Rough figures, taken from calculations and perturbed at random.

[approximate hybrid DFT (HSE06)] The migration energy along at least the [0 1 0] direction for Zn interstitial migration in monoclinic ZrO2 (net charge 0) is about 2.89 eV.
For a system consisting of V_Pt-mediated Pd_Pt diffusion in fcc Pt, the approximate DFT (r2SCAN) diffusivity activation energy EA is about 2.0 eV.
The metastable (1-/0) charge transition level below the CBM for Si on Ga's site next to a vacancy of Ga in InGaZnO4 (P2/m, an ordered alloy) (remark: Si_Ga–v_Ga can rearrange into a lower defect), according to approximate hybrid DFT (HSE06), is about 2.0 eV.
Approximate DFT (r2SCAN) puts the E_bind for (C_Si–H_i)^{1-} formed from C_Si^{0} + H_i^{1-} (> 0 is attractive) for C at the Si position neighboring an interstitial H atom in zinc-blende Si0.5Ge0.5 (#216, an ordered alloy) (remark: C_Si–H_i(-1) can rearrange into a lower defect; C_Si–H_i can rearrange into a lower defect; C_Si(0) can rearrange into a lower defect) at about 0.6 eV.
The table lists the approximate DFT (r2SCAN) solute energy difference (germanium interior minus silicon interior) for Sn incorporated on Ge or Si sites at the boundary between the Ge layer and the underlying Si(111) (1.95×10¹⁴ per cm²) as 0.06 eV.
